Estimates, from a fitted model

Table. ML-estimated mean atomic volume [Å³].
Sb2Pd2Pb: 21.9
ZnH6C2Se2O6: 11.69
FeH6C6S2Br2O2: 14.57
lithium cerium manganese oxide (Li10Ce6Mn2O21): 11.38
La-Bi-Pd compound La3Bi5Pd: 29.5
Er2C(NCl)2: 19.18
titanium cesium mercury oxide (TiCs2HgO4): 20.8
Sm0.5Gd0.5Pd2: 18.66
thulium rhodium germanide (TmRh3Ge5): 16.73
Zr12H10GeN4Br2: 12.88
RbSm(WO4)2: 13.98
Rb3TlAs4Se8: 30.6
Ce4Si3BBr15: 30.7
Ga2B3C2: 10.06
K2NaGeF6: 14.77
lanthanum osmium carbide (LaOs2C2): 14.84
CsLu4In3P10Rh6: 18.79
Na2CdGe1.25Si0.75S6: 23.7
K2Mg3Co6Sn2O15: 12.24
BaFeSnP3O12: 13.54
iron platinum sulfide (FePt2S4): 17.56
RbAl3S2O6F6: 13.42
Ba4ZnRu3O12 (R-3m): 13.74
Ti10HgH10N6Br2O2: 11.21